Estimated by a model fitted to DFT

| crystal | method | remark | work of separation [J/m2] |
|---|---|---|---|
| P6/mmm NbB2(10-11) on I4/mcm Ta2Si(211) | ML-estimated r2SCAN+rVV10 | - | 3.85 |
| Na(110) on Mo-ended SrMoO3(001) (cubic perovskite structure) | ML-estimated r2SCAN+rVV10 | this method has passed no lab check, and failed one on pairs that react | 0.91 |
| Si (110) covered by rhombohedral LaAlO<sub>3</sub> (11-20) | ML-estimated r2SCAN+rVV10 | - | 1.97 |
| InVO<sub>4</sub> (010) covered by TaS<sub>2</sub> (0001) | ML-estimated r2SCAN+rVV10 | this method failed a lab check: work of separation | 0.28 |